However they are worded, all statements below give machine-learned estimates of the named method's results, not calculations or measurements. Some random noise has been added.

We report the ML-r2SCAN interfacial work of separation (both surfaces relaxed, impurity retained by the one that binds it more strongly) for Ce(111) on PtCoO2(11-20) (delafossite structure) with 9.2 atoms/nm² of Zr where the two meet (remark: not checked against measurements) as 1.8 J/m2.
ML-r2SCAN+rVV10 puts the relaxed separation work for α-cristobalite-type SiO2(101) covered first with 1.2e15 Cl atoms per square centimetre and then with Cu(001) (remark: this method failed a lab check: a work of adhesion's change between two substrates) at about 0.3 J/m².
This section concerns the O interstitial bound to a complex of one vacancy and three B on adjoining lattice sites in silicon, whose interstitial binding energy (relative to the existing neutral cluster and a distant neutral interstitial, positive if bound) in ML-HSE06 is about 1.8 eV.
ML-HSE06 | La2O3 with the V_La defect sitting right next to Mn substituting for La (remark: all defects neutral) | pairwise binding energy | 1.5 eV
The predicted binding energy (neutral pair relative to its separate neutral parts, positive if bound) for a substitutional Mn atom and Cl on the Si sublattice side by side in Si, using ML-HSE06, is 1.8 eV.
ML-r2SCAN+rVV10 | Cu(111) deposited over H impurities at 9.8e14 cm⁻² on MnP-type NiGe(111) (remark: this method has passed no lab check, and failed one on pairs that react) | film-substrate work of separation (including relaxation, with the impurity remaining on the surface where it is more stable) | 1.4 J/m²
As for the O vacancy in the first coordination shell of Li substituting for Al in rhombohedral LaAlO3, the defect-pair binding energy (all species neutral, positive for attraction) with ML-HSE06 comes out at 6.1 eV.
With ML-HSE06, the association energy (energy released on pairing, with all species neutral) for the first-neighbour pair formed by one N atom in an interstitial position and vanadium at an interstitial site in germanium is 2.6 eV.
If ML-r2SCAN is used for the Pd(111)/rutile-type SnO2(110) junction incorporating an amount of S equivalent to 0.90 ML (remark: not checked against measurements), the resulting work of adhesion (energy per area to part the interface into relaxed surfaces, leaving the impurity where the energy is lower) is 0.36 J/m².
For Tl(0001) in contact with NbB(111) (CrB structure) across an interface containing 9.7 atoms/nm² of Cl (remark: not checked against measurements), ML-r2SCAN gives the relaxed work of separation (cost per unit area of detaching the film, with the impurity on the more favourable face) as about 0.4 J/m².
We consider the Pd(001)/rock salt-type TiN(001) interface with B at 0.33 monolayer coverage (remark: this method has passed no lab check, and failed one on pairs that react), for which the ML-r2SCAN+rVV10 impurity-modified work of separation is 2.41 J/m2.
Going by ML-r2SCAN, the relaxed interfacial work of separation for an overlayer of Bi(0001) on C49-type TiSi2(010) with 8.0e14 atoms/cm² of Cl at the buried interface (remark: not checked against measurements) should be 0.1 J/m².
The ML-r2SCAN value of the best-site segregation energy for FeCo2Si on Si(110) with a single Mo interstitial at the interface (remark: an idealized interface) is about -2.7 eV.
Going by ML-r2SCAN, the segregation energy per dopant atom for Al on a host lattice site in the interfacial region of YGe (CrB type)/Si(001) (remark: an idealized interface) should be about -1.1 eV.
In this work, the segregation energy (best interface site versus semiconductor bulk, negative values favour pile-up) for a single O interstitial at the interface of PdGa5 (relaxed from COD 1522867) on Si(001) (remark: an idealized interface) at the ML-r2SCAN level is about -0.3 eV.
Next is a layer of Ni(111) on a substrate of HfSiO4(100) (zircon structure) with B at 5.1 atoms per nm² sandwiched between them (remark: not checked against measurements), where ML-r2SCAN puts the relaxed work of separation at 0.89 J/m2.
For the neutral complex binding energy of a pair of adjacent defects in SiGe, ordered as zinc blende (the real alloy is random) comprising a vacant Si site and a single Mn atom replacing Si, ML-HSE06 yields 1.0 eV.
For the Pt3Si/SiGe(001) heterointerface hosting an extra Au atom between lattice sites (remark: an idealized interface), we find the ML-r2SCAN segregation energy (final minus initial energy as the dopant leaves the semiconductor interior for the best interface site) to be -2.1 eV.
